These calculated values have been blurred a little, so none is exact

crystal	system	theory	remark	E_B (neutral) [eV]
m-ZrO2	Ge_Zr-Mg_Zr complex	approximate HSE06	the host may rearrange around Ge_Zr–Mg_Zr(0)	1.16